Estimates for ideal, clean interfaces

Compound & Method & Remark & Work of separation [J/m²] \\
\hline
cubic Mo3Si(110) on cubic Lu2Ti2O7(110) & ML-r2SCAN+rVV10 & this method failed a lab check: work of separation & 1.74 \\
cubic ZrMo2(111) on cubic Na2Se(111) & ML-r2SCAN+rVV10 & this method failed a lab check: work of separation & 1.13 \\